Estimates for ideal, clean interfaces

Pm-3n V$_3$Sn(100)/I4/mcm Fe$_2$B(001) by estimated r²SCAN+rVV10 -> separation work 5.13 J m-2
Fm-3m Pt(111)/Pnma SrCaSn(001) by estimated r²SCAN+rVV10 (remark: this method failed a lab check: work of separation) -> separation work 2.87 J m-2